Estimated by a model fitted to DFT

When interstitial I atoms in the +3 charge state in ZrO2 (P42/nmc) (tetragonal) is calculated with surrogate r2SCAN, the migration energy is 1.72 eV.

We ran ML-estimated HSE06 on interstitial K as a nearest neighbour of substitutional C on the As site in zinc-blende BAs and found that its binding energy for all-neutral constituents is 2.53 eV.

When interstitial Cl next to interstitial N in cassiterite (SnO2) is calculated with surrogate HSE06 (remark: shallow levels aren't counted), the ε(+2/+1) referenced to the valence band edge is 1.54 eV.

We ran ML-predicted HSE06 on substitutional As on the Al site directly beside Ga on the Al sublattice in rhombohedral LaAlO3 (R-3c) and found that its binding energy when E_F lies at the conduction band's bottom is 0.05 eV.

We ran estimated HSE06 on the Fe_Ge-W_Ge pair in quartz-type GeO2 and found that its pair binding energy (Fe_Ge(-1) + W_Ge(+1) → Fe_Ge–W_Ge(0)) is 1.25 eV.

When C on Zn's site next to Fe on Zn's site in ZnTe (F-43m) is calculated with surrogate HSE06, the binding energy with the Fermi level at the conduction band's bottom is 0.25 eV.

When a F_Si substitution beside B substituting for C in 4H-SiC is calculated with estimated HSE06, the binding energy (positive if they attract) (between neutral defects) is 3.76 eV.

When Nb on Ga's site next to a vacancy of Ga in β-Ga2O3 is calculated with ML-HSE06 (remark: shallow levels aren't counted), the ε(+2/+1) above the valence band maximum is 0.69 eV.

We ran ML-predicted HSE06 on a F_i interstitial next to an extra, interstitial Fe atom in diamond cubic Si and found that its energy lowering upon pairing, F_i(-1) + Fe_i(+1) → F_i–Fe_i(0) is 1 eV.

We ran estimated HSE06 on Sc on Al's site next to Si on N's site in wurtzite AlN and found that its binding energy with the Fermi level at the conduction band's bottom is 0.04 eV.

We ran estimated HSE06 on the Na_Cu substitutional defect and F occupying one O site side by side in cuprite Cu2O and found that its charge-conserving binding energy for F_O(-1) + Na_Cu(0) → F_O–Na_Cu(-1) is 0.42 eV.

When Ta occupying one Al site next to the O monovacancy in θ-Al2O3 (C2/m) is calculated with surrogate HSE06, the binding energy (attraction positive) for Ta_Al(+1) + v_O(0) → Ta_Al–v_O(+1) is 1.05 eV.

When a complex of Se replacing an O atom and Ti at a Hf site in polar orthorhombic HfO2 is calculated with estimated HSE06, the energy released by the reaction Se_O(+6) + Ti_Hf(0) → Se_O–Ti_Hf(+6) is 1.44 eV.

We ran ML-estimated HSE06 on an As atom occupying a Ge site next to a N interstitial in germanium and found that its association energy for As_Ge(+1) + N_i(0) → As_Ge–N_i(+1) is 0.23 eV.

When the La_Ce substitutional defect with substitutional Si on the O site as its nearest neighbour in fluorite CeO2 is calculated with ML-HSE06 (remark: shallow levels aren't counted), the -2/-3 level below the conduction band minimum is 0.41 eV.

We ran ML-predicted r2SCAN on Zr substituting Zn and migrating via a Zn vacancy, q = 0 in ZnO (P63mc) (wurtzite) and found that its migration barrier is 1.46 eV.